These notes report only estimates from a machine-learned model of what the named methods would give, not calculations or measurements. Some random noise has been added.

Going by estimated HSE06, the pair binding energy for the nearest-neighbour pair of one Au atom in an interstitial position and the Mn interstitial in bixbyite Y2O3 (remark: all defects neutral) should be about 3.55 eV.
For the pairwise binding energy of the 1NN complex of one Zn atom in an interstitial position with W substituting for Ge in SiGe, ordered as zinc blende (the real alloy is random) (remark: all defects neutral), estimated HSE06 yields 2.2 eV.
System: the Pd interstitial paired with the S interstitial at nearest-neighbour distance in SiGe, ordered as zinc blende (the real alloy is random) (remark: all defects neutral); functional: estimated HSE06; pair binding energy: 1.0 eV.
With estimated HSE06, the neutral-state binding energy for Ni occupying one Si site and the Pt-on-Si substitution on neighbouring sites in SiC (P63mc) is 1.8 eV.
In the case of a substitutional Zn atom at the boundary between Si(001) and a film of PdGa (remark: an idealized interface), the segregation energy (final minus initial energy as the dopant leaves the semiconductor interior for the best interface site) from estimated r2SCAN is about -1.39 eV.
This section concerns a single Ca atom replacing La directly beside the Cu_La substitutional defect in La2O3, whose pair binding energy (neutral charge states, negative if unbound) in estimated HSE06 is 0.5 eV.
The table lists the estimated HSE06 neutral-pair binding energy (positive when the pair is more stable than its separate neutral parts) for Si on the N sublattice adjacent to the Cu interstitial in BN (F-43m) as 3.9 eV.
According to estimated HSE06, the capture energy (drop in energy on adding one neutral interstitial to the neutral cluster) for the vacancy-centred Ga4V cluster in silicon with an extra Pd atom between lattice sites attached equals 2.6 eV.
Modelling a complex of substitutional Sc on the Si site and a vacancy left by a missing Si atom at nearest-neighbour separation in SiGe (F-43m) with estimated HSE06, one finds that the pair binding energy (neutral charge states, negative if unbound) is about 2.9 eV.
For substitutional Bi on the Si site at the interface of ZrMo2 on Si(001) (remark: an idealized interface), we find the estimated r2SCAN solute segregation energy (energy with the dopant at its preferred interface site less that with it in the semiconductor) to be about -2.1 eV.
The estimated HSE06 functional places the binding energy (neutral pair relative to its separate neutral parts, positive if bound) for interstitial Ru with a single H atom replacing P as its nearest neighbour in GaP (F-43m) at 2.98 eV.
If you need the interfacial segregation energy (energy at the preferred interface site, taking the semiconductor interior as zero) for an interstitial Zr atom at an interface site in the Pd5B2 (relaxed from COD 1525620)/Si(001) stack (remark: an idealized interface), estimated r2SCAN gives about -2.73 eV.
With estimated HSE06, the stepwise interstitial binding energy for germanium containing F at an interstitial site attached to the dopant-decorated vacancy AlV (remark: all defects neutral) is 2.2 eV.
What does estimated HSE06 give for the pair binding energy (neutral charge states, negative if unbound) of a pair of adjacent defects in GaAs (F-43m) comprising the Si-on-As substitution and P at a site normally held by As? 0.30 eV.
With estimated r2SCAN, the interface segregation energy (referenced to the dopant inside the semiconductor, negative if the best interface site attracts it) for the Ti2Pd (relaxed from COD 1522585)/Ge(110) heterointerface hosting a single Fe interstitial (remark: an idealized interface) is -4.1 eV.
